Surrogate-model predictions

compound & theory & remark & work of separation [J/m^2] \\
\hline
bcc Mo(100)/cubic Ca$_{3}$BiN(100) interface & ML-estimated r2SCAN+rVV10 & this method failed a lab check: work of separation & 1.69 \\